Estimated by a model fitted to DFT

P42/mnm MoO2(100) on I4/mmm ZrAl3(001) | ML-r²SCAN+rVV10 | interfacial work of separation: 2.4 J/m^2
film of tetragonal Ti$_{5}$Se$_{4}$(100) on cubic GaN(110) | ML-r²SCAN+rVV10 (remark: this method failed a lab check: work of separation) | interfacial work of separation: 0.7 J/m^2